Surrogate-model predictions

According to surrogate r²SCAN+rVV10, P63/mmc Mo2GaC(10-10) on Fm-3m KCl(100) (remark: this method failed a lab check: work of separation) has a W_sep of 0.3 J m-2.
According to surrogate r²SCAN+rVV10, I-42d CuGaTe2(110) on Pm-3m KZnF3(110) has a W_sep of 0.6 J m-2.
According to surrogate r²SCAN+rVV10, Be (0001) in contact with ilmenite-structured MgTiO3 (10−14) (remark: this method failed a lab check: a work of adhesion's change between two substrates) has a W_sep of 1.1 J m-2.
According to surrogate r²SCAN+rVV10, bcc Ta (110) deposited on orthorhombic Ru5Si3 (110) has a W_sep of 5.1 J m-2.
At the surrogate r²SCAN+rVV10 level, cubic Na2Se (110) deposited on perovskite LaLuO3 (100) shows a W_sep of 0.8 J m-2.
According to surrogate r²SCAN+rVV10, P-6m2 ZrTe(10-10) on P4/nmm LaCuOS(001) (remark: this method failed a lab check: work of separation) has a W_sep of 1.1 J m-2.
At the surrogate r²SCAN+rVV10 level, D03 LaMg3 (110) deposited on tetragonal FeNi (100) shows a W_sep of 3 J m-2.
At the surrogate r²SCAN+rVV10 level, Im-3m W(100) on P42/mnm V8N(100) shows a W_sep of 6.3 J m-2.
According to surrogate r²SCAN+rVV10, cubic TiN (100) deposited on hcp Er (0001) has a W_sep of 2.5 J m-2.
According to surrogate r²SCAN+rVV10, Fm-3m ThN(100) on Pnma Ru2Si(001) has a W_sep of 2.9 J m-2.
According to surrogate r²SCAN+rVV10, Fm-3m Cu(111) on Pm-3m KTaO3(110) (remark: this method failed a lab check: work of separation) has a W_sep of 0.9 J m-2.
At the surrogate r²SCAN+rVV10 level, Ccce AuSn4(001) on Pnma SrY2O4(100) (remark: this method failed a lab check: work of separation) shows a W_sep of 0.9 J m-2.